C10H12CdN2O8S2 (space group P2_1/c) | ML-HSE06 | estimated band gap: 4.53 eV
Ba2YTaO6 (space group I4/m) | ML-GW (G0W0@r²SCAN) | estimated band gap: 5.69 eV
face-centered cubic ruthenium, dilute-limit Ir incorporation | ML-r²SCAN | ΔH_sol (elemental solute reference): -0.01 eV
amorphous 90.4SiO2·3.7Y2O3·2.7Al2O3·3.2SrO | ML-r²SCAN (remark: a learned potential made the glass) | formation energy E_f: -3.00 eV per atom